These calculated values have been blurred a little, so none is exact

* BN in P63/mmc, Ta migration by the interstitial mechanism, hexagonal, charge +2, unpaired electrons: 3: approximate r2SCAN activation energy for migration (within the (0 0 1) plane) 2.05 eV